Surrogate-model predictions

At the estimated r2SCAN+rVV10 level, Im-3m Fe(110) on Pmmn Cu3Sn(021) shows a work of separation per unit area of 3.19 J/m².

According to estimated r2SCAN+rVV10, Fd-3m NdMg2(111) on Im-3m Na(110) has a work of separation per unit area of 0.92 J/m².